triclinic Al2Si2O7 in P-1, (011) surface plane / an ML model of the study of adsorption in HSE06 (starting from r²SCAN's structures) / energy of adsorption of H2O from the Heyd–Scuseria–Ernzerhof (HSE06) functional -1.25 eV
Ca3Ag3Au in R-3, (21-31) surface / ML-RPBE / RPBE ΔE_ads(*S) -2.18 eV
monoclinic Zn4AgNi in C2/m, (100) surface plane / ML-RPBE / E_ads of OH (RPBE) -0.04 eV
trigonal VMoGe in P3212, (0001) surface plane / an ML model of the study of adsorption in HSE06 (starting from r²SCAN's structures) / HSE06 ΔE_ads(H) -0.94 eV
hexagonal Hf3Se4 in P63/m, (10-10) surface plane / an ML model of the study of adsorption in HSE06+D4 (starting from r²SCAN's structures) / energy change on hydrogen adsorption using the HSE06 hybrid functional with Grimme's D4 dispersion -1.67 eV
trigonal IrO2 in P-3m1, (0001) surface plane / ML-r2SCAN / r²SCAN adsorption energy of C 4.14 eV
Ti2Rh5Al3 in R-3m, (10-110) surface / ML-RPBE / RPBE ΔE_ads(*N) -0.81 eV
Mn2TaGa in Fm-3m, (210) surface / ML-BEEF-vdW, on RPBE's structures / energy of adsorption Ead of hydrogen at the BEEF-vdW level -0.62 eV
monoclinic BeCu2GeS4 in Pc, (010) surface plane / an ML model of the study of adsorption in HSE06 (starting from r²SCAN's structures) / energy of adsorption of CO from the Heyd–Scuseria–Ernzerhof (HSE06) functional -0.66 eV
tetragonal InPt5Te in P4/mmm, (001) surface plane / ML-RPBE / RPBE ΔE_ads(*H) -0.47 eV
cubic Be7Co4Ta3B in Fm-3m, (100) surface plane / ML-RPBE / RPBE ΔE_ads(*O) -2.39 eV
triclinic Ca8Si3B4O20 in P-1, (101) surface plane / an ML model of the study of adsorption in HSE06 (starting from r²SCAN's structures) / energy of adsorption of OH from the Heyd–Scuseria–Ernzerhof (HSE06) functional 1.31 eV